# ML estimates

Calculations on Sn(100) on top of Y2SiO5(−111) with ML-r2SCAN+rVV10 (remark: this method failed a lab check) yield a work of separation (WoS) of 0.66 J m-2.
Calculations on Pt(111) on Si-ended CoSi(111) (FeSi structure) with ML-r2SCAN+rVV10 (remark: this method failed a lab check) yield a work of separation (WoS) of 3.94 J m-2.
Calculations on Ir(111) on top of SrVO3(110) with ML-r2SCAN+rVV10 (remark: this method failed a lab check) yield a work of separation (WoS) of 1.28 J m-2.
Calculations on Ni(111) on top of NbB(010) with ML-r2SCAN+rVV10 (remark: this method failed a lab check) yield a work of separation (WoS) of 4.66 J m-2.
Calculations on Ru(0001) on top of Pt2Si(112) with ML-r2SCAN+rVV10 (remark: this method failed a lab check) yield a work of separation (WoS) of 4.04 J m-2.
Calculations on Co(0001) on top of Ti-terminated Ti2SnC(0001) with ML-r2SCAN+rVV10 (remark: this method failed a lab check) yield a work of separation (WoS) of 4.94 J m-2.
Calculations on V(110) on top of La2SiO5(−101) with ML-r2SCAN+rVV10 (remark: this method failed a lab check) yield a work of separation (WoS) of 1.72 J m-2.
With ML-r2SCAN+rVV10, we obtain for Ag(111) on top of GaN(10−10) (remark: this method failed a lab check) a work of separation (WoS) of 1.41 J m-2.
Calculations on Ni(111) on top of Mo2C(111) with ML-r2SCAN+rVV10 (remark: this method failed a lab check) yield a work of separation (WoS) of 3.81 J m-2.
With ML-r2SCAN+rVV10, we obtain for Bi(0001) on top of V-terminated V2AlC(0001) (remark: this method failed a lab check) a work of separation (WoS) of 1.84 J m-2.
With ML-r2SCAN+rVV10, we obtain for Hf(0001) on top of Mg-terminated KMgF3(001) (remark: this method failed a lab check) a work of separation (WoS) of 0.77 J m-2.
Calculations on Ca(001) on top of MoC(10−11) with ML-r2SCAN+rVV10 (remark: this method failed a lab check) yield a work of separation (WoS) of 1.99 J m-2.
Calculations on Ga(010) on top of Si2N2O(110) with ML-r2SCAN+rVV10 (remark: this method failed a lab check) yield a work of separation (WoS) of 1.47 J m-2.
Calculations on Pb(001) on top of PdCoO2(01−12) with ML-r2SCAN+rVV10 (remark: this method failed a lab check) yield a work of separation (WoS) of 1.23 J m-2.
Calculations on Fe(110) on top of Mo2B(101) with ML-r2SCAN+rVV10 (remark: this method failed a lab check) yield a work of separation (WoS) of 4.78 J m-2.
Calculations on Zn(0001) on top of MgF2(100) with ML-r2SCAN+rVV10 (remark: this method failed a lab check) yield a work of separation (WoS) of 0.24 J m-2.
With ML-r2SCAN+rVV10, we obtain for CuZn(110) on top of PdCoO2(01−12) (remark: this method failed a lab check) a work of separation (WoS) of 1.99 J m-2.
With ML-r2SCAN+rVV10, we obtain for Au(111) on Ta-ended Ta2AlC(0001) (211 MAX structure) (remark: this method failed a lab check) a work of separation (WoS) of 4.26 J m-2.
With ML-r2SCAN+rVV10, we obtain for V(110) on top of Zr-terminated ZrB2(0001) (remark: this method failed a lab check) a work of separation (WoS) of 4.47 J m-2.
With ML-r2SCAN+rVV10, we obtain for Ir(111) on top of ScN(001) (remark: this method failed a lab check) a work of separation (WoS) of 2.17 J m-2.
With ML-r2SCAN+rVV10, we obtain for Nb(110) on top of Al-terminated Ta2AlC(0001) (remark: this method failed a lab check) a work of separation (WoS) of 4.14 J m-2.
With ML-r2SCAN+rVV10, we obtain for Re(0001) on Li2SiO3(100) (lithium metasilicate structure) (remark: this method failed a lab check) a work of separation (WoS) of 0.60 J m-2.
With ML-r2SCAN+rVV10, we obtain for Pd(111) on top of Ta2O5(100) (remark: this method failed a lab check) a work of separation (WoS) of 1.07 J m-2.
Calculations on Sr(111) on top of SrVO3(110) with ML-r2SCAN+rVV10 (remark: this method failed a lab check) yield a work of separation (WoS) of 1.83 J m-2.